Estimates, from a fitted model

For each compound: ML-estimated lattice constant a [ångströms]; ML-estimated average volume per atom [Å³]; ML-estimated CTE [×10⁻⁶ K⁻¹]; ML-estimated bulk modulus B [GPa]
Im3̄ PrMn₃(RuO₃)₄: 8.36 10.83 7.7 197
P6̄2m P₁₀Cu₇I: 8.55 17.51 10.9 76
P4/nmm ScOI: 3.849 22.4 15.9 39.0
I4/mmm YIr₂Sn₂: 4.396 20.1 9.8 137
P6̄2m Ba₅Ni₄ClF₁₇: 6.192 15.13 19.0 60
I4̄ Fe₁.₈Pt₀.₉₆Rh₀.₂₄V₀.₆P₀.₄: 8.25 13.08 10.6 204
P6₃/mmc Ba₃ErZn₂O₉: 5.855 14.86 13.8 105
Pm3̄m SmGa: 4.319 25.1 13.7 62
P4/nmm Sc₃Co₂₉Si₄B₁₀: 10.55 10.29 10.8 218
I4/mmm YAg₄Mo₈: 5.542 16.83 8.8 176
P-3m1 EuHg2P2: 4.255 23.3 15.2 51
Fd3̄m Hf₀.₀₅Zr₀.₉₅V₂: 7.87 17.08 7.2 126
Pm3̄n HoPd₃Se₄: 6.79 20.2 11.5 99
Fd3̄m Mn₂CdO₄: 7.07 11.75 7.1 172
P6₃/m As₃Pb₅ClS₁₂: 10.38 24.9 19.1 28.6
Im3̄ PrNi₄P₁₂: 8.26 14.88 9.3 138
P4/mmm MnW₇: 4.010 15.42 5.6 298